Machine-learning estimates, not calculations

CoPt(100)/MoC(11-20) by estimated r²SCAN+rVV10 => work of separation (WoS) 3.92 J/m2
Fm-3m YSe(100) on Pm-3m NbRh3(100) by estimated r²SCAN+rVV10 => work of separation (WoS) 2.92 J/m2
Fm-3m Pt(100) on P-4m2 AlInP2(112) [zincblende (110)] by estimated r²SCAN+rVV10 (remark: this method failed a lab check: work of separation) => work of separation (WoS) 3.63 J/m2
PrOI(001)/AlGaN2(010) [wurtzite (10-10)] by estimated r²SCAN+rVV10 => work of separation (WoS) 0.29 J/m2
Ba2ZnN2(001)/FeP2(101) by estimated r²SCAN+rVV10 => work of separation (WoS) 1.35 J/m2
Zr(0001)/Ta2B(101) (CuAl2 type) by estimated r²SCAN+rVV10 (remark: this method has passed no lab check, and failed one on pairs that react) => interfacial cleavage energy 4.46 J/m2
ZrS(001)/ZnF2(100) by estimated r²SCAN+rVV10 (remark: this method failed a lab check: work of separation) => work of separation (WoS) 0.89 J/m2
Sb2S3(101)/NaYS2(10-14) by estimated r²SCAN+rVV10 => work of separation (WoS) 0.51 J/m2